the europium rhodium hafnium nitride EuRhHfN [P4/nmm] was studied in ML-r2SCAN, where its transverse sound speed equals 2.36 km/s.

the W-Ni-Ag compound WNi4Ag [Pmmm] was studied in ML-r2SCAN, where its transverse sound speed equals 2.65 km/s.